crystal & functional & contact potential difference (CPD) [eV] \\
\hline
TaIr3(110) (Pm-3m)/NiSi(111) (Pnma), lattice match 4 & ML-r2SCAN+rVV10 & 0.03 \\
ZrB12(110) (Fm-3m)/Ca(111) (Fm-3m) & ML-r2SCAN+rVV10 & 2.03 \\
TiB2(0001) (P6/mmm)/LaMg(100) (Pm-3m) & ML-r2SCAN+rVV10 & 3.53 \\
TiGa3(101) (I4/mmm)/YB4(100) (P4/mbm) & ML-r2SCAN+rVV10 & 0.71 \\
Ti3AlN(100) (Pm-3m)/YB6(110) (Pm-3m) & ML-r2SCAN+rVV10 & -1.07 \\
Sc5Si3(0001) (P63/mcm)/Nb3Au(100) (Pm-3n) & ML-r2SCAN+rVV10 & -0.94 \\
Na(100) (Im-3m)/Mo5Si3(100) (I4/mcm) & ML-r2SCAN+rVV10 & -1.71 \\
V2AlC(0001) (P63/mmc)/HoHg(111) (Pm-3m) & ML-r2SCAN+rVV10 & 1.14 \\